{"compound": "AlAsSb (Sb fraction 0.4375)–MgSSe (Se fraction 0.8125) heterointerface, (001) orientation, at the in-plane lattice constant of InP", "method": "ML-HSE06 + spin-orbit coupling", "remark": "this method failed a lab check", "band offset VBM(first layer) − VBM(second layer) [eV]": 2.08}
{"compound": "SiGe (Ge fraction 0.8125)–InAlP (In fraction 0.625) heterointerface, (001) orientation, at the in-plane lattice constant of Si", "method": "ML-HSE06 + spin-orbit coupling", "remark": "this method failed a lab check", "band offset VBM(first layer) − VBM(second layer) [eV]": 0.96}
{"compound": "In0.25Ga0.75Sb/In0.6875Al0.1875Ga0.125As on GaP0.125Sb0.875(001)", "method": "ML-HSE06 + spin-orbit coupling", "remark": "this method failed a lab check", "band offset VBM(first layer) − VBM(second layer) [eV]": 0.83}
{"compound": "AlGaN (Al fraction 0.1875)–In0.125Al0.625Ga0.25N heterointerface, (0001) orientation, at the in-plane lattice constant of In0.0625Ga0.9375N", "method": "ML-HSE06 + spin-orbit coupling", "remark": "this method failed a lab check", "band offset VBM(first layer) − VBM(second layer) [eV]": 0.16}
{"compound": "SiGe (Ge fraction 0.25)–SiGe (Ge fraction 0.59375) heterointerface, (001) orientation, at the in-plane lattice constant of Si0.5Ge0.5", "method": "ML-HSE06 + spin-orbit coupling", "remark": "this method failed a lab check", "band offset VBM(first layer) − VBM(second layer) [eV]": -0.24}
{"compound": "Si0.6875Ge0.3125/Sn on Si0.5Ge0.5(001)", "method": "ML-HSE06 + spin-orbit coupling", "remark": "this method failed a lab check", "band offset VBM(first layer) − VBM(second layer) [eV]": -0.73}
{"compound": "In0.4375Ga0.5625As0.375Sb0.625–In0.4375Al0.375Ga0.1875P heterointerface, (001) orientation, at the in-plane lattice constant of GaAs", "method": "ML-HSE06 + spin-orbit coupling", "remark": "this method failed a lab check", "band offset VBM(first layer) − VBM(second layer) [eV]": 1.62}
{"compound": "In0.1875Al0.6875Ga0.125N–AlGaN (Al fraction 0.3125) heterointerface, (10−10) orientation, at the in-plane lattice constant of ZnO", "method": "ML-HSE06 + spin-orbit coupling", "remark": "this method failed a lab check", "band offset VBM(first layer) − VBM(second layer) [eV]": -0.16}